Task: estimate the ML-r2SCAN+U result for O₈Si₃Sr₂ in C2/m, monoclinic (at 300 K).
Answer: tunnelling percent of conductivity 10

Q: What does ML-r2SCAN give for Cs₂LiNbO₄ in Cmc2₁, orthorhombic (at 300 K)?
A: The tunnelling percent of conductivity is 26.

Task: estimate the ML-r2SCAN result for apatite-type BrO₁₂P₃Sr₅ (at 300 K).
Answer: tunnelling percent of conductivity 36

Task: estimate the ML-r2SCAN+U result for Al₃CoLaO₇ in Cmme, orthorhombic (at 300 K).
Answer: tunnelling percent of conductivity 17

Q: What does ML-r2SCAN give for CaGaLaO₄ in Pnma, orthorhombic (at 300 K)?
A: The tunnelling percent of conductivity is 6.

Task: estimate the ML-r2SCAN result for Ba2CoGaO5 in Imma (at 300 K).
Answer: tunnelling percent of conductivity 19

Q: What does ML-r2SCAN give for ClCu₂O₄V in P2₁/m, monoclinic (at 300 K)?
A: The tunnelling percent of conductivity is 12.

Task: estimate the ML-r2SCAN result for Sc₂Se₄Sr in Fd3̄m, cubic (at 300 K).
Answer: tunnelling percent of conductivity 13

Q: What does ML-r2SCAN+U give for FeO₆Sr₂Ta in P2₁/c, monoclinic (at 300 K)?
A: The tunnelling percent of conductivity is 21.

Q: What does ML-r2SCAN give for B₆InO₁₈ScSr₆ in R3̄, rhombohedral (at 300 K)?
A: The tunnelling percent of conductivity is 20.

Q: What does ML-r2SCAN+U give for AsCuFeO₅ in C2/c, monoclinic (at 300 K)?
A: The tunnelling percent of conductivity is 8.

Task: estimate the ML-r2SCAN result for Cu3Mg2AsO6 in C2/m (at 300 K).
Answer: tunnelling percent of conductivity 2

Task: estimate the ML-r2SCAN+U result for CuV2O5 in Cmcm (at 300 K).
Answer: tunnelling percent of conductivity 11

Task: estimate the ML-r2SCAN result for Ga₅Nd₃O₁₄Zr in P321, trigonal (at 300 K).
Answer: tunnelling percent of conductivity 47

Task: estimate the ML-r2SCAN result for C₈H₇N₃OS in P2₁/c, monoclinic (at 300 K).
Answer: tunnelling percent of conductivity 21

Task: estimate the ML-r2SCAN result for AgO₄RhV in P3, trigonal (at 300 K).
Answer: tunnelling percent of conductivity 11

Q: What does ML-r2SCAN give for BeNOTl in Pca2₁, orthorhombic (at 300 K)?
A: The tunnelling percent of conductivity is 5.

Task: estimate the ML-r2SCAN result for Zn4Ta2O9 in P-3c1 (at 300 K).
Answer: tunnelling percent of conductivity 22

Q: What does ML-r2SCAN give for CdLi₂NbO₆ in R3, rhombohedral (at 300 K)?
A: The tunnelling percent of conductivity is 16.

Task: estimate the ML-r2SCAN result for Ca₅P₆Y₂ in Pbam, orthorhombic (at 300 K).
Answer: tunnelling percent of conductivity 11

Q: What does ML-r2SCAN+rVV10 give for P₃Te in C2/m, monoclinic (at 300 K)?
A: The tunnelling percent of conductivity is 1.

Task: estimate the ML-r2SCAN+rVV10 result for ZnB2Se4 in P1 (at 300 K).
Answer: tunnelling percent of conductivity 1

Q: What does ML-r2SCAN give for K₃O₆RhTl₂ in C2/m, monoclinic (at 300 K)?
A: The tunnelling percent of conductivity is 8.

Q: What does ML-r2SCAN+rVV10 give for CsLaMnS₃ in Cmcm, orthorhombic (at 300 K)?
A: The tunnelling percent of conductivity is 6.

Q: What does ML-r2SCAN give for VTaO5 in C2/c (at 300 K)?
A: The tunnelling percent of conductivity is 23.

Task: estimate the ML-r2SCAN result for BiO₃Sc in Pnma, orthorhombic (at 300 K).
Answer: tunnelling percent of conductivity 18

Task: estimate the ML-r2SCAN result for F₆Mg₃N₂Ni₃ in P2₁, monoclinic (at 300 K).
Answer: tunnelling percent of conductivity 7

Task: estimate the ML-r2SCAN+rVV10 result for P₃Ra in C2/m, monoclinic (at 300 K).
Answer: tunnelling percent of conductivity 3

Task: estimate the ML-r2SCAN result for CaO₁₂Pt₂Sr₇ in R32, rhombohedral (at 300 K).
Answer: tunnelling percent of conductivity 10

Q: What does ML-r2SCAN+U give for Ge₂MnMo₆O₂₄Sr₃ in P1̄, triclinic (at 300 K)?
A: The tunnelling percent of conductivity is 36.

Task: estimate the ML-r2SCAN+rVV10 result for MoOS in P3̄m1, trigonal (at 300 K).
Answer: tunnelling percent of conductivity 0

Q: What does ML-r2SCAN give for Fr2NaAlF6 in R-3m (at 300 K)?
A: The tunnelling percent of conductivity is 13.